Output of a DFT surrogate for known or invented materials (not calculations):

WIr$_2$Sn$_2$HfO$_6$ [No. 225], (110) face | ML-RPBE | adsorption energy of N by RPBE -0.27 eV
CaYPt2Ga4 [Amm2], (010) surface | ML-RPBE | adsorption energy of OOH by RPBE 1.88 eV
La2Au2Sb [P4/mbm], (201) surface | ML-DFT-r2SCAN | adsorption energy of H by r2SCAN -0.41 eV
HfRhCu [No. 62], (101) face | ML-DFT-r2SCAN | adsorption energy of O by r2SCAN -2.14 eV
SmIrSe3 [Pnma], (010) surface | ML-DFT-r2SCAN | adsorption energy of O by r2SCAN 0.54 eV
Ni$_8$Ga$_3$CrPu$_3$Te [No. 194], (10$\bar{1}$3) face | ML-DFT-r2SCAN | adsorption energy of H by r2SCAN -0.84 eV
InHf$_2$N [No. 51], (101) face | ML-RPBE | adsorption energy of HCOO by RPBE -2.92 eV
InZn$_2$Ca [No. 51], (100) face | ML-DFT-r2SCAN | adsorption energy of F by r2SCAN -2.36 eV